Crystal; Space group; Case; Functional; Remark; Transition level above valence band (0/-1) [eV]
CsBa3Sc4V3NiO18; P-6c2; Ni on Cs's site; ML-HSE; further charges may be stable; 3.22
Sr2Eu3B10S20; P2_1/c; beryllium substituting for boron; ML-HSE; further charges may be stable; 0.54
TlCr3S5; C2/m; Cr vacancy; ML-DD-RSH-CAM; further charges may be stable; 0.60
Ba2NiSe3; Pnma; nickel-on-selenium antisite defect; ML-DD-RSH-CAM; further charges may be stable; 1.85
BePt3S4; P4_2/mmc; platinum-on-sulfur antisite defect; ML-r2SCAN+rVV10 with HSE06 band edges; further charges may be stable; 1.00
antimony oxysulfide (Sb2OS2); P-1; tellurium substituting for antimony; ML-r2SCAN+rVV10 with HSE06 band edges; further charges may be stable; 1.72
CaGaO(BO3); Ccc2; silver substituting for oxygen; ML-HSE; further charges may be stable; 4.25
LiCd2InSe4; I-42m; nitrogen substituting for selenium; ML-DD-RSH-CAM; further charges may be stable; 1.03
CdAgP3O9; P2_12_12_1; bismuth substituting for oxygen; ML-r2SCAN with HSE06 band edges; further charges may be stable; 2.62
ZnBeTe2; Pmn2_1; lithium substituting for zinc; ML-r2SCAN+rVV10 with HSE06 band edges; further charges may be stable; 0.04
CsNdSe2; P63/mmc; N on Se's site; ML-HSE; "further charges may be stable; 4f levels left out"; 0.71
Zn4(P2S6)3; C2/m; arsenic substituting for sulfur; ML-r2SCAN+rVV10 with HSE06 band edges; further charges may be stable; 1.41